Machine-learning estimates for known or invented materials.

YBi2O4I [P4/mmm] was studied in ML-r2SCAN shifted to the HSE06 gap, where its estimated onset above band gap equals 0.495 eV. Within ML-r2SCAN+rVV10 shifted to the HSE06 gap, orthorhombic AgAlTePo [I212121] is found to have an estimated onset above band gap of 0.090 eV. triclinic VH30Rh2C16N3Cl4 [P-1] was studied in ML-r2SCAN+rVV10 shifted to the HSE06 gap, where its estimated onset above band gap equals 0.256 eV. Within ML-r2SCAN+rVV10 shifted to the HSE06 gap, monoclinic RbK3Cu2As2 [C2] is found to have an estimated onset above band gap of 0.338 eV. orthorhombic Sr2ZnZrS5 [Cmc21] was studied in ML-r2SCAN shifted to the HSE06 gap, where its estimated onset above band gap equals 0.445 eV. Within ML-r2SCAN+rVV10 shifted to the HSE06 gap, CsLiPaSe3 [Cmcm] is found to have an estimated onset above band gap of 0.097 eV. Cs2Li2PuO4 [C2221] was studied in ML-r2SCAN shifted to the HSE06 gap, where its estimated onset above band gap equals 0.114 eV. Within ML-r2SCAN shifted to the HSE06 gap, rhombohedral ScGa2CSN [R-3m] is found to have an estimated onset above band gap of 1.046 eV. Within ML-r2SCAN+rVV10 shifted to the HSE06 gap, rhombohedral B10H17NO5S [R-3m] is found to have an estimated onset above band gap of 0.098 eV. Within ML-r2SCAN shifted to the HSE06 gap, SrCu(CO3)F2 [Pbcm] is found to have an estimated onset above band gap of 0.084 eV. Within ML-r2SCAN shifted to the HSE06 gap, monoclinic Na3Sm2RuO6 [C2/m] (remark: 4f levels left out) is found to have an estimated onset above band gap of 0.069 eV. orthorhombic YSeBr [Pmmn] was studied in ML-r2SCAN+rVV10 shifted to the HSE06 gap, where its estimated onset above band gap equals 0.500 eV. trigonal Mg5O(OH)8 [P-3m1] was studied in ML-r2SCAN+rVV10 shifted to the HSE06 gap, where its estimated onset above band gap equals 0.041 eV. monoclinic Pr2MgB6H26 [C2] was studied in ML-r2SCAN shifted to the HSE06 gap (remark: 4f levels left out), where its estimated onset above band gap equals 0.187 eV. Within ML-r2SCAN shifted to the HSE06 gap, monoclinic Na2NpPuS4 [P2/m] is found to have an estimated onset above band gap of 0.185 eV. triclinic As16H17NO3Se2 [P-1] was studied in ML-r2SCAN+rVV10 shifted to the HSE06 gap, where its estimated onset above band gap equals 0.109 eV. hexagonal RbK3ZnBi2 [P63/mmc] was studied in ML-r2SCAN shifted to the HSE06 gap with spin–orbit coupling, where its estimated onset above band gap equals 0.454 eV. Within ML-r2SCAN+U shifted to the HSE06 gap, triclinic KU2MnI10Br2 [P1] is found to have an estimated onset above band gap of 0.061 eV. Within ML-r2SCAN+U shifted to the HSE06 gap, tetragonal LiMn2CdWF15 [P43] is found to have an estimated onset above band gap of 0.118 eV. monoclinic CsCaAsO4 [P21/m] was studied in ML-r2SCAN shifted to the HSE06 gap, where its estimated onset above band gap equals 0.477 eV. orthorhombic KVMoO6 [Pnma] was studied in ML-r2SCAN shifted to the HSE06 gap, where its estimated onset above band gap equals 0.101 eV. Within ML-r2SCAN+rVV10 shifted to the HSE06 gap, RbK3Cl4 [Cmmm] is found to have an estimated onset above band gap of 0.034 eV. orthorhombic Rb4Tl4Ni3Te2Se3 [P2221] was studied in ML-r2SCAN+rVV10 shifted to the HSE06 gap, where its estimated onset above band gap equals 0.350 eV. orthorhombic SrCaNiS2O [P212121] was studied in ML-r2SCAN shifted to the HSE06 gap, where its estimated onset above band gap equals 0.189 eV.